Machine-learning estimates, not calculations

When yttrium replacing beryllium neighboring an interstitial nitrogen atom in wurtzite beryllia (space group P63mc, No. 186) is calculated with estimated HSE06, the binding energy (positive if they attract) (Y_Be(+1) + N_i(0) → Y_Be–N_i(+1)) is 0.43 eV.

We ran ML-estimated HSE06 on Se on O's site next to Zn on Ga's site in β-Ga2O3 (space group C2/m) (remark: shallow levels aren't counted) and found that its transition level above valence band (+1/-1) is 1.93 eV.

When C on Si's site next to Sc on Si's site in beta-Si3N4 (space group P63/m) is calculated with ML-estimated HSE06, the binding energy (positive if they attract) (C_Si(0) + Sc_Si(-1) → C_Si–Sc_Si(-1)) is 0.57 eV.

When Y on Zr's site next to interstitial Cu in HfZrO4 (space group Pc) (an ordered alloy) is calculated with ML-estimated HSE06, the binding energy (positive if they attract) (Y_Zr(-1) + Cu_i(+2) → Y_Zr–Cu_i(+1)) is 0.43 eV.

We ran ML-estimated HSE06 on fluorine replacing oxygen neighboring titanium replacing aluminum in θ-aluminum oxide and found that its binding energy (positive if they attract) (F_O(+1) + Ti_Al(+1) → F_O–Ti_Al(+2)) is -0.68 eV.

When In on Hf's site next to Ta on Hf's site in HfSiO4 (space group I41/amd) is calculated with surrogate HSE06, the binding energy (positive if they attract) (In_Hf(0) + Ta_Hf(+1) → In_Hf–Ta_Hf(+1)) is 0.03 eV.

We ran ML-predicted HSE06 on hafnium replacing aluminum neighboring an interstitial cobalt atom in wurtzite aluminum nitride (space group P63mc, No. 186) (remark: shallow levels aren't counted) and found that its transition level above valence band (0/-1) is 5.11 eV.

We ran ML-HSE06 on lithium replacing zinc neighboring strontium replacing gallium in InGaZnO4 (IGZO) (space group P2/m, No. 10) (ordered alloy phase) (remark: shallow levels aren't counted) and found that its transition level above valence band (-1/-2) is 1.35 eV.

When cadmium replacing zirconium neighboring indium replacing zirconium in monoclinic zirconium dioxide (space group P21/c, No. 14) is calculated with estimated HSE06, the binding energy (positive if they attract) (Cd_Zr(+1) + In_Zr(0) → Cd_Zr–In_Zr(+1)) is 0.75 eV.

When potassium replacing tungsten neighboring tantalum replacing tungsten in 2H-tungsten disulphide is calculated with ML-predicted HSE06 (remark: shallow levels aren't counted), the transition level above valence band (0/-1) is 0.5 eV.

When arsenic replacing oxygen neighboring silicon replacing hafnium in baddeleyite-type hafnia is calculated with ML-predicted HSE06 (remark: shallow levels aren't counted), the transition level above valence band (-1/-3) is 5.47 eV.

We ran ML-predicted HSE06 on beryllium replacing gallium neighboring molybdenum replacing gallium in hexagonal gallium(III) nitride (remark: shallow levels aren't counted) and found that its transition level below conduction band (+1/0) is 1.21 eV.

When a substitutional zinc atom neighboring an interstitial nickel atom in cubic diamond (carbon) is calculated with ML-estimated HSE06 (remark: shallow levels aren't counted), the transition level above valence band (0/-1) is 2.59 eV.

When Lu(i) migration in ZrSiO4 (zirconium orthosilicate) (space group I41/amd, No. 141) (zircon-type, 1+ charge state) is calculated with surrogate r2SCAN, the migration barrier is 0.35 eV.

We ran surrogate HSE06 on iodine replacing phosphorus neighboring selenium replacing phosphorus in zinc-blende indium(III) phosphide and found that its binding energy (positive if they attract) (Fermi level at the valence band's top) is -0.57 eV.

We ran estimated HSE06 on niobium replacing gallium neighboring a gallium-site vacancy in CuAu-I ordered In0.5Ga0.5As (space group P-4m2, No. 115) (ordered alloy phase) and found that its binding energy (positive if they attract) (Nb_Ga(0) + v_Ga(-1) → Nb_Ga–v_Ga(-1)) is 1.3 eV.